# A fitted model's guesses for known or invented materials (not first-principles results)

amorphous Sb81Sc19 oxide | ML-DFT-r2SCAN (remark: a learned potential made the glass) | energy of formation per atom: -2.1 eV/atom
amorphous Al51Si40La9 oxide | ML-DFT-r2SCAN (remark: a learned potential made the glass) | energy of formation per atom: -3.1 eV/atom
non-crystalline TeO$_{x}$N$_{y}$ (O:N = 95:5) | ML-DFT-r2SCAN (remark: a learned potential made the glass) | energy of formation per atom: -1.4 eV/atom
amorphous Mg48S37La15 oxynitride with 35% N | ML-DFT-r2SCAN (remark: a learned potential made the glass) | energy of formation per atom: -2.2 eV/atom